Throughout this document, values are a machine-learned model's estimates of what the named functional would produce, not calculations or measurements. Some random noise has been added.

The surrogate r²SCAN number for the work of separation (relaxed, with the impurity staying on whichever surface gives the lower energy) of the interface between TiN (001) and ThO₂ (111) containing B at 6.3 atoms per nm² (remark: not checked against measurements) is about 0.91 J/m2.
With surrogate HSE, the binding energy (positive if they attract) (between neutral defects) for Co_i-Si_W in tungstenite (WS2) (P63/mmc) is about 1.5 eV.
For the relaxed separation energy per unit area of an overlayer of Rh (111) on α-cristobalite-structured SiO₂ (101) with 7.3e14 Mg atoms per square centimetre at the buried interface (remark: this method failed a lab check: a work of adhesion's change between two substrates), surrogate r²SCAN+rVV10 yields 1.5 J/m2.
For the Fe-Sb pair (Fe_i–Sb_W) in 2H-WSe2, surrogate HSE gives the E_bind (neutral pair from neutral constituents, > 0 is attractive) as 1.98 eV.
In surrogate r²SCAN, the interfacial segregation energy (energy at the preferred interface site, taking the semiconductor interior as zero) associated with Pt₃Sn on Si (001) with the Na_i defect at the interface (remark: an idealized interface) is -2.7 eV.
For the work of separation after relaxation for a layer of Ir (111) on a substrate of Sr-terminated SrHfO₃ (010) with P at 2/3 monolayer coverage sandwiched between them (remark: not checked against measurements), the surrogate r²SCAN value is 0.53 J/m2.
For the As-on-Si substitution at the interface of HfGa₃ on Si (110) (remark: an idealized interface), the segregation energy (energy change on moving the dopant from inside the semiconductor to its most stable interface site) at the surrogate r²SCAN level of theory is -0.8 eV.
